Calculated results with some random noise added

Crystal  Space group  System  Method  Result
monoclinic ZrO2  P21/c  Cl on O's site next to Ta on Zr's site  approximate hybrid DFT (HSE06)  (0/1+) thermodynamic transition level above the valence band edge 5.32 eV
monoclinic gallium sesquioxide  -  nearest-neighbor O_i–S_O pair  approximate hybrid DFT (HSE06)  (2−/0) thermodynamic transition level above the valence band edge 4.43 eV
4H-carborundum  -  nearest-neighbor Vac_C–Ge_Si pair  approximate hybrid DFT (HSE06)  (2−/1−) thermodynamic transition level above the valence band edge 3.53 eV
baddeleyite-type hafnium(IV) oxide  -  nearest-neighbor H_i–H_i pair  approximate hybrid DFT (HSE06)  (0/2+) thermodynamic transition level above the valence band edge 3.11 eV